Estimated by a model fitted to DFT

Compound  Theory  Remark  Result
AuZn(111)/Co₂FeAl(110)  ML-predicted r²SCAN+rVV10  -  interface separation energy 2.82 J/m^2
P63/mmc Re(0001) on Im-3m Li(110)  ML-predicted r²SCAN+rVV10  -  interface separation energy 2.45 J/m^2
ErAs(100)/TiAl₃(001)  ML-predicted r²SCAN+rVV10  -  interface separation energy 1.87 J/m^2
Mo₃B₂(100)/Y₂BiO₂(001)  ML-predicted r²SCAN+rVV10  -  interface separation energy 2.91 J/m^2
ThSe₂(100)/NaMgAs(001)  ML-predicted r²SCAN+rVV10  -  interface separation energy 0.35 J/m^2
MnIr(112)/YScO₃(100)  ML-predicted r²SCAN+rVV10  this method failed a lab check: work of separation  interface separation energy 2.09 J/m^2
CsF(100)/LiF(100)  ML-predicted r²SCAN+rVV10  -  interface separation energy 0.28 J/m^2
TaS₃(102̄)/Ru(101̄0)  ML-predicted r²SCAN+rVV10  -  interface separation energy 2.17 J/m^2
Pb(111)/Sr₃P₂O₈(0001)  ML-predicted r²SCAN+rVV10  this method failed a lab check: work of separation  interface separation energy 0.34 J/m^2
C2/m NbSb2(10-1) on Fm-3m YH2(111)  ML-predicted r²SCAN+rVV10  -  interface separation energy 1.54 J/m^2
CdF₂(110)/Gd₃NbO₇(100)  ML-predicted r²SCAN+rVV10  -  interface separation energy 2.1 J/m^2
Pm-3m NbO(110) on Aea2 Si2CN4(100)  ML-predicted r²SCAN+rVV10  this method failed a lab check: work of separation  interface separation energy 1.75 J/m^2
C2/c Cu6Sn5(001) on Fm-3m Pb(100)  ML-predicted r²SCAN+rVV10  -  interface separation energy 1.34 J/m^2
BaNbO₃(100)/TaB₂(101̄2)  ML-predicted r²SCAN+rVV10  -  interface separation energy 2.76 J/m^2
P63/mmc Mo2GaC(10-12) on P-6m2 TaN(10-10)  ML-predicted r²SCAN+rVV10  -  interface separation energy 2.33 J/m^2
α-W(110)/hexagonal MoTe₂(0001)  ML-predicted r²SCAN+rVV10  this method failed a lab check: work of separation  interface separation energy 1.36 J/m^2
NiSb(0001)/Bi₄O₇(100)  ML-predicted r²SCAN+rVV10  this method failed a lab check: work of separation  interface separation energy 1.93 J/m^2
Rh(110)/VN(100)  ML-predicted r²SCAN+rVV10  -  interface separation energy 2.87 J/m^2
I-42m Cu2ZnSiTe4(103) on P63mc InN(10-10)  ML-predicted r²SCAN+rVV10  -  interface separation energy 0.99 J/m^2
CuAu(101) on B-ended VB2(0001) (aluminium diboride structure)  ML-predicted r²SCAN+rVV10  this method has passed no lab check, and failed one on pairs that react  work of interfacial separation per unit area 2.85 J/m^2
Fe(110) deposited on YF₃(111)  ML-predicted r²SCAN+rVV10  this method failed a lab check: a work of adhesion's change between two substrates  work of interfacial separation per unit area 0.89 J/m^2
Cr(100)/CuAl₂(110)  ML-predicted r²SCAN+rVV10  -  interface separation energy 3.15 J/m^2
hexagonal GaN(112̄0)/monoclinic Al₂O₃(100)  ML-predicted r²SCAN+rVV10  -  interface separation energy 0.41 J/m^2
PtCoO₂(011̄2)/NbRh₃(110)  ML-predicted r²SCAN+rVV10  -  interface separation energy 3.12 J/m^2